Estimates for ideal, clean interfaces

{"compound": "Y2C(10-14) [R-3m]/Pt(110) [Fm-3m]", "method": "ML-r2SCAN+rVV10", "interface separation energy [J/m2]": 4.46}
{"compound": "R-3m PdCoO2(01-12) on P-6m2 MoC(10-10)", "method": "ML-r2SCAN+rVV10", "interface separation energy [J/m2]": 2.83}
{"compound": "HoRh(111) [Pm-3m]/Pt3Ge(101) [I4/mcm]", "method": "ML-r2SCAN+rVV10", "interface separation energy [J/m2]": 3.55}
{"compound": "P63/mmc NiAs(10-10) on I-42d CuGaS2(110)", "method": "ML-r2SCAN+rVV10", "remark": "this method failed a lab check: work of separation", "interface separation energy [J/m2]": 1.18}
{"compound": "MoP(0001) [P-6m2]/Hf3AlN(001) [Cmcm]", "method": "ML-r2SCAN+rVV10", "interface separation energy [J/m2]": 4.7}
{"compound": "MgNb2O6(010) [Pbcn]/SiO2(10-11) [P3221]", "method": "ML-r2SCAN+rVV10", "interface separation energy [J/m2]": 2.41}
{"compound": "Fm-3m Au(100) on F-43m YNiSb(100)", "method": "ML-r2SCAN+rVV10", "remark": "this method failed a lab check: work of separation", "interface separation energy [J/m2]": 2.39}
{"compound": "Pm-3m YMg(111) on Fm-3m ScAs(100)", "method": "ML-r2SCAN+rVV10", "interface separation energy [J/m2]": 1.45}